Cu-site Mn in Cu₂HgGeTeS₃ in Cm was studied in an ML model of the study of a defect (r²SCAN, against HSE06's band edges) (remark: further charges may be stable), where its defect formation energy at mid-gap under the most favorable growth conditions equals 0.3 eV.

A dilute solid solution of zinc in W in Pm3̄n was studied in ML-DFT (r2SCAN), where its dissolution energy from the elemental solute equals 1.0 eV.

Within ML-r²SCAN with HSE06 band edges, a Nb-on-Li antisite defect in LiNbO₃ in R3c (in the growth regime where the defect forms most readily) (remark: further charges may be stable) is found to have a midgap formation energy of -2.7 eV.

Within ML-HSE06 on a learned potential's paths, V_Rb migration in RbH₂I₃O₉ in P1 (ion charge: 2, path: the easiest) is found to have a migration energy of 0.9 eV.

Within ML-DFT (r2SCAN), CeCu2Zn3 in P6/mmm is found to have a G of 47 GPa.

Within ML-r²SCAN+rVV10 with HSE06 band edges, Ba₂NF (0001) grown on Sr₃P₂O₈ (0001) is found to have a hole barrier from Ba₂NF into Sr₃P₂O₈ of 3.2 eV.

Within ML-hybrid DFT (HSE06), amorphous Si76Sc10Ti7Ta7 oxynitride with 37% N (remark: a learned potential made the glass) is found to have an estimated electronic band gap taking tail states into account of 3.3 eV.

A dilute Sn solute in Al in Fm-3m was studied in ML-DFT (r2SCAN), where its dissolution energy from the elemental solute equals 1.1 eV.

Within ML-DFT (r2SCAN), glassy La₀.₅₈Si₀.₄₂O₁.₁₆N₀.₃₆₆ (remark: a learned potential made the glass) is found to have a ΔEf of -2.9 eV per atom.

Within ML-hybrid DFT (HSE06), TiNi₂MoO₆ in R3 is found to have a high-frequency relative permittivity of 6.5.

single-layer PdSe₂ contacted by TaN (100) was studied in ML-r²SCAN+rVV10, where its work of separation without relaxation equals 3.7 J/m².

Within ML-DD-r²SCANH with spin-orbit coupling, Mg3CdCoHg3O8 in I-42d is found to have an estimated band gap of 1.6 eV.

Within ML-hybrid DFT (HSE06), SnTi2O6 in Pnma is found to have a low-frequency dielectric constant of 40.

PdRh₉Ir₂ in P4/mmm was studied in ML-DFT (r2SCAN), where its plasma frequency ωp equals 7.1 eV.

Within ML-DFT (r2SCAN), Rb₂LiYF₆ in Fm3̄m is found to have an effective mass of a hole (m*h) of 6 m₀.

Within ML-r²SCAN and r²SCAN+rVV10, Sr3MnO4 in Pmn21 is found to have a high-frequency relative permittivity of 3.7.